Wherever a method is named below, the value is a machine-learned estimate of what it would give, not a calculation or measurement. Some random noise has been added.

Density functional theory with surrogate HSE06 puts the E_bind (neutral pair from neutral constituents, > 0 is attractive) for interstitial H next to interstitial Ru in zinc-blende GaSb (F-43m) at 2.0 eV.
For interstitial F next to interstitial W in Si2N2O (Cmc21), the binding energy for neutral defects (positive means attraction) at the surrogate HSE06 level of theory is 5.4 eV.
The surrogate HSE06 prediction for the binding energy E_b for neutral pair from neutral constituents (positive = bound) of substitutional P on the N site next to substitutional Pd on the Si site (PN–PdSi) in β-Si3N4 (P63/m) is 3.0 eV.
For the binding energy Eb for neutral defects (positive if bound) for the Cr_{i}-Co_{i} associate in ordered Hf0.5Zr0.5O2 (Pc, ordered alloy), the surrogate HSE06 value is 0.96 eV.
As for a defect pair of a substitutional copper impurity at the zirconium site and a substitutional zinc impurity at the zirconium site in baddeleyite (ZrO2), the pair binding energy for neutral pair from neutral constituents (energy cost of separating the pair) with surrogate HSE06 comes out at -0.51 eV.
Evaluating the binding energy (neutral pair from neutral constituents, energy cost of separating the pair) for P on Sn's site next to S on O's site in alpha-SnO (P4/nmm) with surrogate HSE06 gives 0.15 eV.
For F on O's site next to Mo on Be's site in wurtzite BeO (P63mc), the surrogate HSE06 E_bind (positive means attraction) for neutral pair from neutral constituents is 1.0 eV.
We report the surrogate HSE06 binding energy E_b (neutral pair from neutral constituents, energy cost of separating the pair) for the (V_Mg–Pt_Mg) defect complex in MgO (Fm-3m) as 4.1 eV.
What does surrogate HSE06 give for the binding energy (positive if they attract) (between neutral defects) of P_Se–Ti_i in 2H-tungsten diselenide? about 2.1 eV.
